Estimates, from a fitted model

Columns: ML-estimated lattice constant a [Å]; ML-estimated Debye temperature [K]; ML-estimated thermal conductivity λ [W/mK]; ML-estimated formation enthalpy [eV/atom]
Y<sub>3</sub>Ge<sub>4</sub>B<sub>10</sub>Ru<sub>29</sub> (No. 129): 10.01, 394, 10, -0.32
Ca0.83La0.17Fe0.702Pd0.298As2 (I4/mmm): 5.903, 276, 1.3, -0.77
MnSc<sub>6</sub>O<sub>5</sub> (No. 193): 6.66, 554, 6.5, -2.75
GdRbTe<sub>2</sub> (No. 166): 4.513, 170, 1.4, -1.59
SrFe<sub>0.24</sub>Ni<sub>0.76</sub>O<sub>3</sub> (No. 221): 4.382, 431, 3.0, -1.96
NbO1.33S0.67 (P63/mmc): 3.936, 358, 4.9, -2.23
Ce<sub>0.9</sub>La<sub>0.1</sub>Ni<sub>1.712</sub>P<sub>2</sub> (No. 139): 4.886, 399, 3.5, -1.09
Bi<sub>2</sub>O<sub>7</sub>Pb<sub>2</sub> (No. 227): 11.53, 308, 1.7, -1.12
Ga<sub>2</sub>Ca<sub>3</sub>Na<sub>2</sub>Br<sub>14</sub> (No. 199): 10.14, 152, 0.58, -1.74
GaMnNaF<sub>6</sub> (No. 150): 7.34, 386, 2.5, -2.98
Fe2TeO2 (P-3m1): 3.845, 292, 6.7, -1.10
Mn2TlGe (I-4m2): 4.507, 229, 5.6, -0.01
Er<sub>3</sub>KSe<sub>2</sub>F<sub>6</sub>O<sub>6</sub> (No. 186): 7.04, 290, 1.5, -3.04
LaAl<sub>0.24</sub>Ni<sub>4.76</sub> (No. 191): 5.196, 372, 27, -0.28
Tl<sub>6</sub>I<sub>4</sub>O (No. 128): 9.54, 92.4, 0.32, -0.63
Gd<sub>0.04</sub>Ce<sub>0.96</sub>Ni<sub>3</sub> (No. 194): 5.294, 276, 2.6, -0.36
Tb0.3Pr0.7H2 (Fm-3m): 6.181, 365, 27, -0.72
TbMn6O6 (P6/mmm): 5.657, 427, 3.2, -2.11
ScHOS (No. 129): 3.761, 366, 4.7, -2.13
Ge<sub>3</sub>Ni<sub>2</sub> (No. 116): 4.266, 353, 31, -0.25
RbGa(NH2)4 (P4/n): 8.17, 341, 2.0, -0.37
TbCo₄Si₂ (P4₂/mnm, no. 136): 6.98, 455, 14, -0.57
Lu<sub>0.7</sub>Dy<sub>0.3</sub>VO<sub>4</sub> (No. 141): 7.16, 407, 6.6, -3.15
Al<sub>0.22</sub>Zr<sub>0.78</sub>Ru (No. 221): 4.641, 397, 48, -0.71
Ca2CdFeO3Se (P4/nmm): 3.845, 330, 2.7, -2.17
AuSr<sub>3</sub>Se<sub>5</sub> (No. 193): 9.53, 205, 0.63, -1.43
RbYbF4 (I41/a): 6.73, 269, 2.0, -3.88
ZrMn2Si2 (I4/mmm): 3.904, 524, 15, -0.61
Zn<sub>12</sub>Fe<sub>4</sub>Ba (No. 204): 9.32, 308, 12, -0.10
BaMgZr3NiO9 (R-3): 5.478, 501, 2.9, -3.27
Fe<sub>3</sub>Rb<sub>4</sub>Ge<sub>3</sub>ClO<sub>12</sub> (No. 218): 8.89, 308, 2.3, -1.93
Ce(GeOs)2 (I4/mmm): 4.151, 254, 12, -0.50